ML estimates for known or invented materials (not simulated directly):

## Pd2SnO6 (C2/m, #12), (001) surface
ML-r2SCAN results
ionization potential: 7.42 eV

## Bi7As9O23 (P1, #1), (011) surface
ML-r2SCAN+rVV10 results
ionization potential: 5.42 eV

## Be2PoTe (I-42d, #122), (100) surface
ML-r2SCAN results
ionization potential: 5.23 eV

## AgTl2AsS4 (I-42m, #121), (001) surface
ML-r2SCAN results
ionization potential: 4.95 eV

## Sn5TeSe4 (R3m), (11-20) surface
ML-r2SCAN+rVV10 results
ionization potential: 4.54 eV

## WTe3O12 (R-3, #148), (0001) surface
ML-r2SCAN+D4 results
ionization potential: 7.62 eV

## AgHg2BS4 (I-4), (321) surface
ML-r2SCAN+rVV10 results
ionization potential: 5.72 eV

## CsZr4O4(VO4)3 (P-42m), (001) surface
ML-r2SCAN results
ionization potential: 5.45 eV

## Cs3EuSb2O6 (P-3m1, #164), (10-12) surface
ML-r2SCAN+rVV10 results
ionization potential: 3.54 eV

## Zn2(SeO3)(SeO4) (P1, #1), (100) surface
ML-r2SCAN results
ionization potential: 7.57 eV

## RbSbS2 (R-3m, #166), (10-14) surface
ML-r2SCAN+rVV10 results
ionization potential: 4.05 eV

## Li8TiV2Cr6O17 (P-1, #2), (001) surface
ML-r2SCAN+U+rVV10 results
ionization potential: 2.56 eV

## Ru4Ge2Sb2O13 (C2221), (100) surface
ML-r2SCAN results
ionization potential: 4.68 eV

## Ag5VS4Br2 (P-1, #2), (010) surface
ML-r2SCAN+rVV10 results
ionization potential: 6.01 eV

## Cu3SbS3 (P212121, #19), (100) surface
ML-r2SCAN+rVV10 results
ionization potential: 5.13 eV

## Dy2VO5 (Pnma), (111) surface
ML-r2SCAN+U results
remark: 4f levels left out
ionization potential: 4.28 eV

## AlO(NO3) (Pca21, #29), (110) surface
ML-r2SCAN+rVV10 results
ionization potential: 8.21 eV

## SrBr2 (strontium bromide) (Pa-3, #205), (210) surface
ML-r2SCAN+rVV10 results
ionization potential: 6.78 eV

## Cs8Ni3O8 (C2/m, #12), (131) surface
ML-r2SCAN+U results
ionization potential: 2.77 eV

## BaIn4O7 (C2/c), (31-1) surface
ML-r2SCAN results
ionization potential: 5.83 eV

## H5C2Se4N3 (Pnnm, #58), (010) surface
ML-r2SCAN results
ionization potential: 5.31 eV

## Ga2InN3 (Cmc21, #36), (311) surface
ML-r2SCAN+rVV10 results
ionization potential: 5.70 eV

## KNbO2F2 (P21/m), (010) surface
ML-r2SCAN results
ionization potential: 5.37 eV

## K2Bi2S3 (C2/c, #15), (001) surface
ML-r2SCAN+rVV10 results
ionization potential: 3.86 eV